These calculated values have been blurred a little, so none is exact.

The approximate r2SCAN+rVV10 with HSE06 band edges prediction for the barrier height for electrons going from MoTeS to MoSeTe of MoSeTe on MoTeS (remark: unreliable, as it has next to no gap) is about 1.4 eV.
The approximate r2SCAN+rVV10 with HSE06 band edges result for the barrier height for electrons going from PbI2 to In2Se3-tet of the 2D heterostructure In2Se3-tet/PbI2 is 0.2 eV.
The entry for the 2D heterostructure PtSTe/WSi2N4 records the approximate r2SCAN+rVV10 with HSE06 band edges barrier height for electrons going from WSi2N4 to PtSTe as about -0.66 eV.
Entry for HfS2 on BiTeCl: approximate r2SCAN+rVV10 with HSE06 band edges barrier height for electrons going from BiTeCl to HfS2 = about 0.6 eV.
What does approximate r2SCAN+rVV10 with HSE06 band edges give for the barrier height for electrons going from MoSi2N4 to MoO3 of the 2D heterostructure MoO3/MoSi2N4 (remark: unreliable, as it has next to no gap)? -1.41 eV.
The value we adopt for the approximate r2SCAN+rVV10 with HSE06 band edges barrier height for electrons going from MoSi2N4 to MoSeTe of the 2D heterostructure MoSeTe/MoSi2N4 is 0.19 eV.
Question: For the 2D heterostructure In2Se3-oct/GeBi2Te4 (remark: unreliable, as it has next to no gap), what is the barrier height for electrons going from GeBi2Te4 to In2Se3-oct in approximate r2SCAN+rVV10 with HSE06 band edges? Answer: about -0.63 eV.
With the approximate r2SCAN+rVV10 with HSE06 band edges functional, the barrier height for electrons going from HfS2 to MgI2 for MgI2 on HfS2 works out to 2.4 eV.
For the barrier height for electrons going from In2Se3-tet to WS2 of the 2D heterostructure WS2/In2Se3-tet, approximate r2SCAN+rVV10 with HSE06 band edges yields about 0.38 eV.
Q: What is the approximate r2SCAN+rVV10 with HSE06 band edges barrier height for electrons going from ZrNI to InSe for InSe on ZrNI? A: about 0.44 eV.
